Nb5W4 in P-3m1; ML-r2SCAN meta-GGA; estimated band gap 0.00 eV
ZrFe5Pt2 in R-3m, (01-15) surface; ML-r2SCAN+rVV10; surface energy 2.34 J/m2
In4Ga7CuRu12 in P1; ML-r2SCAN meta-GGA; estimated band gap 0.00 eV
non-crystalline Sn₀.₇₈Ga₀.₁₅In₀.₀₇Ox; ML-r2SCAN meta-GGA (remark: a learned potential made the glass); static dielectric constant 14.4
AlIn₃Ag₄Te₆O₂ in Cm, #8, oxygen vacancy; ML-HSE06 hybrid DFT (remark: further charges may be stable); transition level above valence band (0/-1) 0.79 eV
Gd₃Ag₁₁ in Immm, #71; ML-r2SCAN meta-GGA; plasma frequency 3.73 eV
KBiGeTe₃(112̄0) surface in P3m1, #156; ML-r2SCAN+rVV10; ionization energy 4.68 eV
Ca₂SI₂ in R3̄m, #166; ML-r2SCAN+rVV10; mean electron effective mass 0.76 m_e